junction between β-Al1.25In0.25Ga0.5O3 and β-Al0.75In0.5Ga0.75O3, strained to β-Al0.75Ga1.25O3 (010) by an ML model of a dielectric-dependent hybrid + spin-orbit coupling (remark: this method failed a lab check) → electron barrier from the first layer into the second -0.87 eV
Ca2MnPd3Ge4 in P-4m2 by ML-r2SCAN → bulk modulus 92 GPa
Li6La2Ta4O17 in P21/c, (100) surface by ML-r2SCAN → ionization energy 5.90 eV
ZnTe(110) with a Sc3FeC4 overlayer by ML-r2SCAN with HSE06 band edges (remark: this method failed a lab check) → electron barrier 0.75 eV